Estimates, from a fitted model

# ML-estimated Debye temperature θ_D [K]; ML-estimated shear modulus μ [GPa]; ML-estimated T_m [kelvin]; ML-estimated enthalpy of formation [eV/atom]; ML-estimated highest phonon frequency [cm⁻¹]
Nd<sub>0.2</sub>Er<sub>0.8</sub>: 176, 24.4, 1495, -0.07, 130
CsCu2S2 (I4/mmm): 211, 17.0, 1112, -0.70, 320
CdTe<sub>0.3</sub>Se<sub>0.7</sub>: 174, 15.5, 1412, -0.66, 190
Lu<sub>2</sub>InNi<sub>2</sub>: 243, 41.4, 1413, -0.55, 230
Sr<sub>0.9</sub>Pd<sub>0.1</sub>: 138, 6.3, 909, -0.15, 120
Ba<sub>0.89</sub>Ir<sub>4</sub>Pt<sub>0.1</sub>P<sub>11.9</sub>: 392, 92, 1868, -0.76, 500
Be<sub>0.15</sub>Zn<sub>0.85</sub>O: 469, 52, 1973, -1.99, 720
Rh<sub>2</sub>Pb: 213, 47.3, 1357, -0.09, 210